# Estimates from a network trained on simulations for known or invented materials (not first-principles results)

Task: estimate the ML-r2SCAN result for Mn3Fe12SbP2Pt6 (I4/mcm).
Answer: bulk modulus 163 GPa

Task: estimate the ML-r2SCAN result for amorphous Si55Al45 oxynitride with 17% N (remark: a learned potential made the glass).
Answer: ΔEf -2.6 eV/atom

Q: What does ML-r2SCAN on a learned potential's paths give for O vacancy hopping in niobia (Nb2O5) (P-1) (ion charge: 3, path: the easiest)?
A: The diffusion barrier is 1.0 eV.

Q: What does ML-r2SCAN+rVV10 give for face-centered cubic Pt(110)/tetragonal TiGa3(001), fit 2 (remark: this method failed a lab check)?
A: The work of separation is 5.1 J/m².

Q: What does ML-r2SCAN give for Lu2BeO4 (Fddd)?
A: The mh* is 2.1 m_0.

Q: What does ML-r2SCAN+rVV10 give for Fm-3m MgO(100) on R-3 NaBiO3(0001) (remark: this method failed a lab check)?
A: The work of separation is 0.5 J/m².

Q: What does ML-PBEsol give for Hf9Nb2SiC8 (R-3m)?
A: The intrinsic resistivity at 300 K is 35 micro-ohm cm.

Q: What does ML-r2SCAN give for La6Y2ZnIr3Rh (R-3m)?
A: The ħω_p is 3.0 eV.